Crystal & Space group & Case & Theory & Remark & Result \\
\hline
ordered Hg$_{0.25}$Zn$_{0.75}$Se & No. 31 & Li$_{Zn}$ center & an ML model of the study of a defect (r2SCAN+rVV10, against HSE06's band edges) & further charges may be stable & defect formation energy at mid-gap under the most favorable growth conditions 0.07 eV \\
distrontium silicide & No. 62 & Si$_{i}$ center, in the growth that favours it most & ML-r2SCAN with HSE06 band edges & further charges may be stable & formation energy (E$_F$ = E$_g$/2) 1.62 eV \\
InGa3O6 & P-1 & interstitial Cl & an ML model of the study of a defect (r2SCAN, against HSE06's band edges) & further charges may be stable & defect formation energy at mid-gap under the most favorable growth conditions 4.45 eV \\
NaSr$_2$ReN$_4$ & No. 11 & Sr$_{Na}$ center, in the growth that favours it most & ML-r2SCAN with HSE06 band edges & further charges may be stable & formation energy (E$_F$ = E$_g$/2) -0.48 eV \\